Approximate values from a learned model (not simulated directly).

monolayer MoS2 on TaC(100) | ML-r2SCAN+rVV10 | unrelaxed separation energy per unit area 0.8 J/m2
BeLiSb in F-43m, Sb-on-Li antisite (SbLi) | ML-r2SCAN+rVV10 with HSE06 band edges (remark: further charges may be stable) | (+/0) level relative to the valence band maximum 0.6 eV
TlCd3Sr4 in I4/mmm | ML-r²SCAN | heat of formation -0.4 eV per atom
ZnCu2SiTe3S in Cm, S vacancy defect (VS) | ML-DD-RSH-CAM (remark: further charges may be stable) | (0/-) level relative to the valence band maximum 0.9 eV
melt-quenched amorphous Ga–Nb–Ti–Zr–O (20.3 at.% Ga, 10.5 at.% Nb, 3.1 at.% Ti, 1 at.% Zr and 65 at.% O) | ML-r2SCAN with HSE06's shift (remark: a learned potential made the glass; this method failed a lab check) | estimated Tauc gap 4.4 eV
Nb2Th in P6_3/mmc | ML-r²SCAN | electrical resistivity at 300 K 82 micro-ohm cm
junction between In0.375Ga0.625As0.5625Sb0.4375 and In0.125Ga0.875Sb on GaSb(001) | ML-HSE06 with spin–orbit coupling (remark: this method failed a lab check) | valence band offset of the first layer with respect to the second layer -0.2 eV
La2YMg2BiO8 in Pbcm, (100) surface, from the bulk band edges | ML-r²SCAN | ionisation energy 5.0 eV